# Predictions of a model fitted to DFT for real and hypothetical materials (not calculations)

crystal, space group, case, method, result
strontium cyanate, No. 5, at T = 300 K, ML-r²SCAN, isotopically pure lattice thermal conductivity 1.58 W/(m K)
Al₆CrO₁₂, No. 12, -, ML-r²SCAN, mean lattice thermal conductivity with one isotope of each element at 300 K by the Boltzmann equation in r2SCAN 9.2 W/(m K)
AgBaCaSb, No. 216, at T = 300 K, ML-r2SCAN+rVV10, isotopically pure lattice thermal conductivity 0.89 W/(m K)
La2Cr3O12, C2/c, -, ML-r²SCAN, mean lattice thermal conductivity with one isotope of each element at 300 K by the Boltzmann equation in r2SCAN 1.13 W/(m K)
Mo₂O₁₂Si₃Sr₂, No. 198, temperature: 300, ML-r²SCAN, mean lattice thermal conductivity with one isotope of each element at 300 K by the Boltzmann equation in r2SCAN 1.63 W/(m K)
Ba₂O₆SbSc, No. 225, at T = 300 K, ML-r²SCAN, isotopically pure lattice thermal conductivity 9.2 W/(m K)
AsBiCs₄Sr, No. 11, temperature: 300, ML-r2SCAN+rVV10, mean lattice thermal conductivity with one isotope of each element at 300 K by the Boltzmann equation in r2SCAN 0.315 W/(m K)
Be₂GeS₂, No. 44, temperature: 300, ML-r²SCAN, mean lattice thermal conductivity with one isotope of each element at 300 K by the Boltzmann equation in r2SCAN 46 W/(m K)
LiSmS2, I41/amd, -, ML-r2SCAN+rVV10, mean lattice thermal conductivity with one isotope of each element at 300 K by the Boltzmann equation in r2SCAN 2.25 W/(m K)
ordered K₃.₅Na₀.₅SnS₄, No. 186, at T = 300 K, ML-r²SCAN, isotopically pure lattice thermal conductivity 0.55 W/(m K)
BiGa₂Te₄, No. 71, -, ML-r2SCAN+rVV10, mean lattice thermal conductivity with one isotope of each element at 300 K by the Boltzmann equation in r2SCAN 1.65 W/(m K)
LaAl2Ga2P4N, P21, -, ML-r²SCAN, mean lattice thermal conductivity with one isotope of each element at 300 K by the Boltzmann equation in r2SCAN 9.8 W/(m K)